Within ML-DFT (r2SCAN), C8H15NO2 (space group P-1) is found to have a hole eff. mass of 11 m₀.
Sr4Ca2U3Ag6S18 (space group C2/m) was studied in ML-r2SCAN+rVV10, where its hole eff. mass equals 1.3 m₀.